# Approximate values from a learned model

| Formula | Symmetry | Theory | Result |
|---|---|---|---|
| ZrThO₄ | P2/c | ML-r2SCAN meta-GGA | effective mass of holes 2.18 m0 |
| In₄K₃RbSe₆ | C2/m | ML-r2SCAN+rVV10 | effective mass of holes 0.94 m0 |
| Pb₃WF₁₀ | Cmcm | ML-r2SCAN meta-GGA | effective mass of holes 16.1 m0 |
| ordered Mg₀.₂₅Zn₀.₇₅Se | P-43m | an ML model of a calculation of effective masses (r2SCAN on HSE06's structure, without spin-orbit coupling) | mean hole effective mass mh* 0.83 m0 |
| cobalt zirconium hexafluoride | R-3 | ML-r2SCAN+U | effective mass of holes 36 m0 |
| TaK₂RbSe₄ | I-42m | ML-r2SCAN+rVV10 | effective mass of holes 1.49 m0 |
| TaCrF₆ | C2/m | ML-r2SCAN+U | effective mass of holes 5.9 m0 |
| Mg3ZnCl8 | R-3m | ML-r2SCAN+rVV10 | effective mass of holes 2.48 m0 |
| SnP₂S₆ | Cc | ML-r2SCAN+rVV10 | effective mass of holes 1.61 m0 |
| As₃N₅ | Imm2 | ML-r2SCAN meta-GGA | effective mass of holes 1.13 m0 |
| TaScFeO₅ | P2₁/c | ML-r2SCAN+U | effective mass of holes 25.3 m0 |
| Li₃POS₃ | Cmc2₁ | ML-r2SCAN meta-GGA | effective mass of holes 2.13 m0 |